Estimates, from a fitted model

# ML-estimated highest phonon frequency [cm⁻¹]; ML-estimated Debye temperature θ_D [K]; ML-estimated modulus of rigidity [gigapascals]; ML-estimated thermal conductivity k [W/(cm K)]
FeMgLi2F7: 640, 514, 38.6, 0.036
HfNCl0.7I0.3: 690, 232, 30.9, 0.050
LaCClO3: 1500, 368, 34.0, 0.028
SbI: 150, 125, 8.3, 0.009
HHfNO [I4/mcm, No. 140]: 2200, 408, 75, 0.051
GdTmV2O8: 900, 404, 49.7, 0.065
Cu2Gd2O5: 650, 361, 50.0, 0.030
Mn3MgH6O10: 2100, 583, 56, 0.027
Cd3YAs3 [P6_3/mmc, No. 194]: 210, 237, 30.1, 0.023
CuSe2Br: 220, 178, 12.0, 0.015
MoCaSr2S6 [Fm-3m, No. 225]: 460, 271, 22.3, 0.012
Sr4PtNb: 180, 158, 12.2, 0.009
LuNbAl6: 350, 522, 87, 0.39
Cu0.75Ag2.25N: 570, 221, 29.4, 0.024
CrEu2F7: 540, 316, 29.8, 0.020
Nd3ScTe6: 190, 207, 27.8, 0.009
Mg2CaAu2N4: 800, 322, 48.4, 0.048
CuBr4O10: 950, 222, 13.2, 0.020
HfNF: 710, 416, 92, 0.062
InGeTe: 250, 183, 18.0, 0.051
Ga3Se8: 300, 211, 18.3, 0.012
Cs2.8Rb0.2Sb2Br9: 210, 129, 7.2, 0.0030
Ba4NiO9Rh2Zn: 680, 315, 45.4, 0.015
Ru2FeK3I4O5: 720, 174, 13.0, 0.016